Sr$_{2}$ScGaS$_{5}$ (space group No. 36)
functional: ML-r²SCAN
optical dielectric constant: 5.38